Machine-learning estimates, not calculations

The Si-on-N substitution and Al substituting for Ga on neighbouring sites in wurtzite GaN was studied in ML-estimated HSE06, where its energy lowering upon pairing, Al_Ga(0) + Si_N(0) → Al_Ga–Si_N(0) equals -0.16 eV.
The nearest-neighbour configuration of interstitial Li and the Sc_Zr substitutional defect in monoclinic ZrO2 was studied in estimated HSE06, where its complex binding energy with E_F at mid-gap equals 0.48 eV.